ML-r2SCAN gives LaNiRhGaSb in P4/nmm a bulk resistivity × electron mean free path of 16.8 ×10⁻¹⁶ Ω m².
ML-r2SCAN gives Zr6NiAu2 in P-62m, No. 189 a resistivity–mean free path product along the worst axis of 23.7 ×10⁻¹⁶ Ω m².
ML-r2SCAN predicts that Sc4SiBi2 in Pnma has a spectral reflectance R(λ) at 650 nm of 44.8 %.
ML-r2SCAN gives alpha-neodymium(III) sulfide a stiffness matrix element C11 of 124 GPa.
ML-r2SCAN predicts that PdMg2Rh3 in P4/mmm has an atomization energy per atom of 4.31 eV per atom.
ML-r2SCAN predicts that Th3Ga2Te2 in Immm, No. 71 has an atomization energy per atom of 5.03 eV per atom.
ML-r2SCAN predicts that Cs2As4O11 in C2/m, No. 12 has a stiffness matrix element C66 of 27.0 GPa.
ML-r2SCAN predicts that Hf3Zr3ZnTe2 in P-62m has a stiffness matrix element C44 of 71.9 GPa.
ML-r²SCAN+rVV10 with HSE06 band edges predicts that B1 NaI(100) contacted by cubic TaC(100) (remark: this method failed a lab check) has a p-type Schottky barrier of 3.06 eV.
ML-r2SCAN gives IrAsP in P21, No. 4 a largest electromechanical coupling k_t² of 0.08 %.
ML-r2SCAN gives SrCa2Pd2 in P21/m, No. 11 a bulk modulus under hydrostatic loading of 35 GPa.
ML-r²SCAN+rVV10 shifted to the HSE06 gap gives CrBiSe3 in Pnma, No. 62 an E_onset (direct absorption, α = 1/μm) of 1.49 eV.
ML-r2SCAN predicts that SrFeIrSb2 in I-4m2, No. 119 has a Weiss temperature θ_W of -452 K.
ML-r2SCAN gives a neutral Se vacancy in Li2CrSe3 in C2/m, No. 12 a ΔM_tot per vacancy of 1.693 Bohr magnetons.
ML-r2SCAN predicts that Sc4Ga3Co7Sn3 in Pmm2, No. 25 has a percentage of solar radiation absorbed by an opaque slab of 47.0 %.
ML-HSE06 predicts that Ba3TiO5 in P-43m, No. 215 has a normal-incidence reflectance below the band gap of 0.089.
ML-DD-RSH-CAM predicts that O vacancy in La2ScGaO6 in P21/c (remark: further charges may be stable) has a (0/1−) defect level below the bottom of the conduction band of 1.13 eV.
ML-r²SCAN+rVV10 predicts that Pm-3m Ti3InN(110) on I4/m Ba2CaWO6(101) has a shortest film–substrate distance of 1.93 Å.
ML-r2SCAN gives Pd3Bi2In2 in C2/m, No. 12 a minimum plasma energy ħω_p of 3.98 eV.
ML-r2SCAN gives Zr11V9Fe3Si2Pt6 in Cm, No. 8 a stiffness matrix element C44 of 78.1 GPa.
ML-r²SCAN+rVV10 predicts that amorphous Zr18Si14Se55Te13 (remark: a learned potential made the glass) has an average coordination number Z of 3.4.
ML-r2SCAN gives Ir3Bi2S2 in C2/m, No. 12 an imaginary part of the interband dielectric function at 5 eV of 9.5.
ML-r2SCAN gives LiNi2Si in Fm-3m, No. 225 a density of states at the Fermi level of 0.533 per eV per atom.
ML-r²SCAN+rVV10 gives La5Sc2Bi3Sb2 in P-3m1, No. 164 an atomization energy per atom of 4.70 eV per atom.
ML-r2SCAN gives RbBaHgSb in P4/nmm, No. 129 an average volume per atom of 39.6 Å³/atom.
ML-r2SCAN predicts that Hf4C2Sb in Cmcm, No. 63 has a spectral reflectance R(λ) at 633 nm of 46.6 %.
ML-r2SCAN predicts that Nb6VW in Amm2, No. 38 has a stiffness matrix element C12 of 139 GPa.
ML-r²SCAN+rVV10 gives a neutral Te vacancy in CuGa2AsTe2 in I-4m2, No. 119 a ΔM_tot per vacancy of 0.000 Bohr magnetons.
ML-r2SCAN gives Ta3W5 in P4/mmm, No. 123 a density of states at the Fermi level of 0.419 per eV per atom.
ML-r2SCAN gives Mn6Hg2B3Te4As in R3c a magnitude of the spin polarization at the Fermi level of 1.6 %.
ML-r²SCAN+rVV10 predicts that Rb2ZrCl6 in Fm-3m has a crystallographic density D_x of 3.12 g/cm^3.
ML-r2SCAN predicts that K6V3Nb3O12(ScO3)4 in R3m has a tensile modulus of 118 GPa.